Calculated results with some random noise added

## monoclinic HfO2 [P21/c], O vacancy beside Si at a Hf site
approximate HSE06 results
remark: some electrons of Si_Hf–v_O(-4) may be the host's own; some electrons of Si_Hf(-2) may be the host's own
binding energy at E_F = the conduction band's bottom: 1.62 eV

## monoclinic ZrO2 [P21/c], one Mg atom in place of a host Zr atom and substitutional Hf on the Zr site on neighbouring sites
approximate HSE06 results
binding energy (positive if they attract) (between neutral defects): 0.63 eV